| Crystal | Space group | Method | Result |
|---|---|---|---|
| CaCl₁₂Sn₅ | C2/m | ML-r²SCAN | r²SCAN bandgap excluding SOC 3.0 eV |
| IrLa₂Mg₄Ni | Amm2 | ML-r²SCAN | absorption cross section per unit volume of a small sphere in water from 400 to 700 nm 18 μm²/μm³ |
| Fm-3m SrS(100) on P63/mmc BN(0001), fit 2 | - | ML-r2SCAN+rVV10 with HSE06 band edges | CBO (SrS relative to BN) -0.2 eV |
| AlB₂Co₉La₃ | Imm2 | ML-r²SCAN | ħω_p (intraband, unscreened) 1.9 eV |